Estimates for ideal, clean interfaces

| Formula | Functional | Remark | Work of separation [J/m²] |
|---|---|---|---|
| NaHoS2(0001) (R-3m)/CuInS2(101) (I-42d) interface | surrogate r2SCAN+rVV10 | - | 0.44 |
| Pt(111) on WC-ended W2C(110) (ζ-Fe2N structure) | surrogate r2SCAN+rVV10 | this method has passed no lab check, and failed one on pairs that react | 4.62 |